Machine-learning estimates (not calculations)

ML-HSE06 run on cubic YVF6 (211) surface [Fm-3m], from the bulk band edges finished: ionization potential (IP) = 7.70 eV
ML-r2SCAN run on rhombohedral Ba2Mg(BO3)2 (0001) surface [R-3m], from the bulk band edges finished: ionization potential (IP) = 3.76 eV
ML-r2SCAN run on TiVIrAl [F-43m], (210) surface, from the bulk band edges finished: ionization potential (IP) = 3.97 eV
ML-r2SCAN run on rhombohedral YScO3 (11-20) surface [R3c], from the bulk band edges finished: ionization potential (IP) = 6.68 eV
ML-HSE06 run on rhombohedral Li6WS2O12 (3-1-21) surface [R-3], from the bulk band edges finished: ionization potential (IP) = 7.89 eV
ML-r2SCAN run on monoclinic Ag2ZnSiSeS3 (010) surface [Cm], from the bulk band edges finished: ionization potential (IP) = 5.91 eV
ML-r2SCAN run on orthorhombic Na3POS3 (110) surface [Cmc21], from the bulk band edges finished: ionization potential (IP) = 5.71 eV
ML-r2SCAN run on orthorhombic SrHfF6 (001) surface [Cmme], from the bulk band edges finished: ionization potential (IP) = 9.46 eV